Rough figures, taken from calculations and perturbed at random

H(i) diffusion in hafnia [P21/c] (monoclinic, singly negative) was studied in approximate HSE06 hybrid DFT (remark: The r2SCAN search in the smaller supercell gave a path whose top lies 0.5 eV above this path's highest saddle in that same cell), where its migration barrier in the (1 0 0) plane equals 1.12 eV.